# Learned estimates of DFT results (not simulated directly)

[ML-DFT (r2SCAN)] rhombohedral Cu7Nb6 (R-3m, No. 166), (01-12) surface: work function Φ = 4.20 eV
[ML-hybrid DFT (HSE06)] triclinic Ge8H18N10S2 (P-1, No. 2): predicted Eg = 3.33 eV
[ML-r²SCAN+rVV10 with HSE06 band edges] monoclinic tungsten trioxide-type WO3(010)/Cd(0001) interface: electron injection barrier = 0.10 eV
[ML-r²SCAN+rVV10 with HSE06 band edges] GaN(10-10) (P63mc) with an Ag(111) (Fm-3m) overlayer (remark: this method failed a lab check): electron injection barrier = 1.41 eV
[ML-DFT (r2SCAN)] KNaTiO3 (C2/c), (101) surface, from the bulk band edges: ionization potential = 5.30 eV
[ML-DFT (r2SCAN)] tetragonal AsGaTi4 (P4/mcc, No. 124), (001) surface: work function Φ = 4.29 eV
[an ML model of a dielectric-dependent hybrid + SOC] Ca0.5Pb0.5Zr0.25Hf0.75O3/SrZrO3 interface, coherently strained to (001)-oriented Ba0.5Sr0.5ZrO3 (remark: this method failed a lab check): conduction-band edge of the second layer above that of the first layer = 0.11 eV
[ML-DFT (r2SCAN)] BaAc2WO7 (P21/c): r2SCAN electronic dielectric constant = 4.36
[ML-r²SCAN+rVV10] Ge4As2Te7(0001) (R-3m) on a RbErS2(0001) (R-3m) substrate (remark: this method failed a lab check): work of separation per unit area = 0.29 J/m²
[ML-DFT (r2SCAN)] orthorhombic CdCs2H4 (Pnma, No. 62): hole effective mass = 2.23 m0
[ML-DFT (r2SCAN)] triclinic AlCs6GaK6Sb6 (P1, No. 1): hole effective mass = 4.0 m0
[ML-HSE06 + SOC] Zn0.4375Cd0.5625Se/AlAs0.875Sb0.125 interface, coherently strained to (001)-oriented InP (remark: this method failed a lab check): valence-band edge of the first layer above that of the second layer = -0.71 eV
[ML-hybrid DFT (HSE06)] orthorhombic F4GaLiMn3O6 (Pnma, No. 62): predicted Eg = 3.05 eV
[ML-r²SCAN+rVV10 with HSE06 band edges] I4/mmm TaNi2(001) on Fm-3m PbTe(100) (remark: this method failed a lab check): electron injection barrier = -0.21 eV
[ML-r²SCAN+rVV10] monoclinic yttrium(II) oxide (YO) (C2/m, No. 12), (100) surface: E_surf = 1.01 J/m²
[ML-r²SCAN+rVV10 with HSE06 band edges] CaZnF4(112) (I41/a)/RbF(100) (Fm-3m) junction: valence-band edge of the film above that of the substrate = -0.83 eV